Surrogate-model predictions for possibly hypothetical materials (not simulated directly).

Compound; Space group; Theory; Phonon free energy Fph(50 K) [meV atom⁻¹]
rhombohedral Pt₃CoO₈; R3̄m; ML-r2SCAN+rVV10; 79
monoclinic Ag₂Eu₄La₂TeSO₈; P2₁/c; ML-r2SCAN; 40
trigonal K₂W₃O₁₂Te; P31c; ML-r2SCAN; 66
monoclinic Y₄C₇; P2₁/c; ML-r2SCAN; 83
NaBi3O4Cl2; Amm2; ML-r2SCAN; 41
FrK3MnHg3F12; R-3m; ML-r2SCAN+U+rVV10; 32
rhombohedral SrSiB₂Se₆; R3̄; ML-r2SCAN; 44
monoclinic La₄SbTe₂As; P2/m; ML-r2SCAN+rVV10; 19
monoclinic RhSeO₄F; C2/c; ML-r2SCAN; 75
tetragonal SnGaAgTe₄; I4̄; ML-r2SCAN+rVV10; 19
monoclinic Y₄Se₇; P2₁/c; ML-r2SCAN; 25
trigonal Ca₂CN₂F₂; P3̄m1; ML-r2SCAN; 79
rhombohedral As₈S₃; R3̄m; ML-r2SCAN+rVV10; 30
rhombohedral Al₂Mg₃Se₆; R3; ML-r2SCAN+rVV10; 36
monoclinic SnMnLi₂Te₂Se₂; C2; ML-r2SCAN+rVV10; 29
orthorhombic PbGeO₄; Cmmm; ML-r2SCAN; 68
monoclinic V₃FeO₉; C2/c; ML-r2SCAN; 74
Sr3W2O9; P3m1; ML-r2SCAN; 61
Sr3Ca3Sb4; C2/m; ML-r2SCAN+rVV10; 20
hexagonal Ir₉Si₅; P6₃/m; ML-r2SCAN; 37
triclinic CoCs₂PoO₄; P1̄; ML-r2SCAN+U; 42
cubic Ni₄Tl₃KBr₉Cl₃; Pm3̄m; ML-r2SCAN+U; 19
triclinic lithium yttrium tetraphosphate; P1; ML-r2SCAN; 99
triclinic Rb₆Th₂SnTe₁₀Pd₂; P1̄; ML-r2SCAN+rVV10; 14